| compound | symmetry | functional | 13 component of the elastic stiffness tensor in Voigt notation [GPa] |
|---|---|---|---|
| SnCuLi2Se3S | Cm | ML-r2SCAN+rVV10 | 34 |
| Cl6SnAl5 | Cmmm | ML-DFT-r2SCAN | 13 |
| MnSO4·4H2O | P21/c | ML-r2SCAN+U+rVV10 | 27 |
| CaLiN | Pnma | ML-DFT-r2SCAN | 37 |
| FeMn6CaGeB9 | P4/nmm | ML-DFT-r2SCAN | 58 |
| C2H3N3O5SeMg2 | Pnma | ML-r2SCAN+rVV10 | 32 |
| Sn9Al4Sr7 | Fmm2 | ML-DFT-r2SCAN | 23 |
| Pd10Cu3Mg3Ba2 | Cm | ML-DFT-r2SCAN | 67 |
| CuNb2As | P21/m | ML-DFT-r2SCAN | 128 |
| MnFe2CoBe8 | P-4m2 | ML-DFT-r2SCAN | 82 |
| AuSiNS | P4/nnc | ML-r2SCAN+rVV10 | 26 |
| SrAu2Zn5 | Immm | ML-DFT-r2SCAN | 57 |
| Zn4Mg8Te3SeS8 | Cmc21 | ML-r2SCAN+rVV10 | 41 |
| Co2La2Br | P-6m2 | ML-DFT-r2SCAN | 35 |
| Ca4SiP | I41/amd | ML-DFT-r2SCAN | 21 |
| HgSr2As | Amm2 | ML-r2SCAN+rVV10 | 22 |